Rough figures, taken from calculations and perturbed at random

Compound, System, Theory, (2+/+) double donor level above the valence band [eV]
ferroelectric orthorhombic HfO2, pair made of an O-site vacancy and a La atom occupying a Hf lattice site, approximate hybrid DFT (HSE06), 0.88